Learned estimates of DFT results for possibly hypothetical materials.

Compound  Space group  Functional  Second-order elastic constant C33 [GPa]
ZrPd₃  P6₃/mmc, No. 194  ML-r²SCAN  321
ScHf4VSi4  P4/m  ML-r²SCAN  229
Zn₂SnSiP₄  Cm, No. 8  ML-r²SCAN  148
Ti4NbIn3  Pmn21  ML-r²SCAN  192
WN  Pnma, No. 62  ML-r²SCAN  618
Na2V6S13  C2/m  ML-r2SCAN+U  48
Sr₂Al₃GaGe₄  P4mm, No. 99  ML-r²SCAN  106
Tl₂CoS₂  Ibam, No. 72  ML-r2SCAN+rVV10  54
SrScFe₂B₂O₂  R3̄m, No. 166  ML-r²SCAN  232
Ca₃Si₆Ir₅Rh₁₀  Amm2, No. 38  ML-r²SCAN  301
Y₃ZnRhIr₂Sn₂  Amm2, No. 38  ML-r²SCAN  163
BaIn(BF₄)F₂  P1, No. 1  ML-r2SCAN+rVV10  45